Estimates from a network trained on simulations for known or invented materials (not simulated directly):

Compound, Theory, Remark, Valence-band edge of Ge above that of Al0.0625Ga0.9375As0.6875P0.3125 [eV]
junction between Ge and Al0.0625Ga0.9375As0.6875P0.3125 on GaAs(001), ML-HSE06 with spin–orbit coupling, this method failed a lab check, 0.70